Properties predicted by machine learning for known or invented materials

[ML-DFT (r2SCAN)] PbHg₂ZnF₈ in C2/c, No. 15: hole eff. mass = 3.9 mₑ
[ML-hybrid DFT (HSE06)] Pb5Ta4O15 in P-3m1, (10-13) surface, from the bulk band edges: VBM depth below vacuum = 6.62 eV
[ML-DFT (r2SCAN)] amorphous SiO2/HfO2 with an oxide layer of 50% Mo and 50% Ge (remark: a learned potential made the glass; this method failed a lab check; the HfO2 is largely crystalline): change in threshold voltage = -0.181 V
[ML-RPBE] RbGaPoTe2S2 in Cm, (510) surface: adsorption energy of atomic oxygen at the GGA-RPBE level = 1.28 eV
[ML-HSE06 + spin-orbit coupling] Hg0.0625Zn0.6875Cd0.25Se/Al0.9375Ga0.0625As on Si0.40625Ge0.59375(001) (remark: this method failed a lab check): band offset CBM(Al₀.₉₃₇₅Ga₀.₀₆₂₅As) − CBM(Hg₀.₀₆₂₅Zn₀.₆₈₇₅Cd₀.₂₅Se) = 0.49 eV
[ML-r2SCAN+rVV10] CuPd(110)/olivine-structured BeAl₂O₄(101) interface (remark: this method failed a lab check): separation work = 1.28 J m-2
[ML-r2SCAN+rVV10 with HSE06 band edges] Ir(110)/single-layer GaS junction (remark: this method failed a lab check): n-type Schottky barrier height = 0.93 eV
[ML-DFT (r2SCAN)] MgSc₅Te₈ in Cm, No. 8: formation enthalpy = -1.37 eV/atom